Surrogate-model predictions (not calculations)

At the ML-r2SCAN meta-GGA level, the (0001) surface of BiZnO [R-3m] shows a work function of 4.32 eV.
According to ML-r2SCAN meta-GGA, the neutral Se vacancy (VSe) in orthorhombic IrTbSe₃ [Cmcm, No. 63] (at the Se-rich extreme) has a formation energy of 2.43 eV.
At the ML model of the study of adsorption in HSE06 (starting from r2SCAN's structures) level, the (11-20) surface of Ni2AsTe2 [P63/mmc] shows an adsorption energy of H by HSE06 of -0.13 eV.
At the ML-r2SCAN meta-GGA level, triclinic CdCaPF [P1̄, No. 2] shows a mean electron effective mass of 0.31 electron masses.
According to ML-r2SCAN+rVV10, orthorhombic PdBaBr₄ [Pbcn, No. 60] has a mean electron effective mass of 1.54 electron masses.
According to ML-r2SCAN+rVV10, CsO(011) deposited on CaZn₂As₂(101̄1) (remark: this method failed a lab check) has a work of separation of 0.25 J/m².
At the ML-r2SCAN meta-GGA level, paired Ga-on-Pb and Pb-on-Ga antisites in monoclinic GaIn₁₅Pb₈O₄₀ [Cm, No. 8] (charge: 0) shows an energy to exchange two nearby atoms of 0.25 eV.
At the ML-r2SCAN+rVV10 with HSE06 band edges level, the CdAs₂(110)/MgO(100) heterointerface shows a valence offset (film less substrate) of 2.64 eV.